Estimates for ideal, clean interfaces

We ran surrogate r²SCAN+rVV10 on a CaBr2 (100)/SrAu2O4 (112) junction and found that its work of interfacial separation is 1.11 J m⁻².
When I4/mmm TiGa3(001) on P6/mmm TaB2(0001) is calculated with surrogate r²SCAN+rVV10, the work of interfacial separation is 4.61 J m⁻².
We ran surrogate r²SCAN+rVV10 on P63/mmc Ho(0001) on Immm CsS(010) (remark: this method failed a lab check: work of separation) and found that its work of interfacial separation is 1.65 J m⁻².
When Ti-terminated 211 MAX-structured Ti2SnC (0001) covered by Ir (111) is calculated with surrogate r²SCAN+rVV10 (remark: this method has passed no lab check, and failed one on pairs that react), the work of separation (WoS) is 6.08 J m⁻².
When a Nb4N5 (100)/Bi2Se3 (0001) junction is calculated with surrogate r²SCAN+rVV10 (remark: this method failed a lab check: work of separation), the work of interfacial separation is 1.17 J m⁻².
When a SrNbO3 (010)/PtGe (001) junction is calculated with surrogate r²SCAN+rVV10, the work of interfacial separation is 1.72 J m⁻².
When a Na (100)/V8N (110) junction is calculated with surrogate r²SCAN+rVV10, the work of interfacial separation is 1.24 J m⁻².
When P42/mnm Ti2N(110) on P63/m Si3N4(11-20) is calculated with surrogate r²SCAN+rVV10 (remark: this method failed a lab check: work of separation), the work of interfacial separation is 2.92 J m⁻².